Surrogate-model predictions

monoclinic HfO2, C on Hf's site next to W on Hf's site; surrogate HSE06 (remark: shallow levels aren't counted); transition level for +1/0 relative to the VBM 3.65 eV
4H-SiC, Ti in interstitial configuration carrying total charge 0; estimated r2SCAN; migration barrier 2.72 eV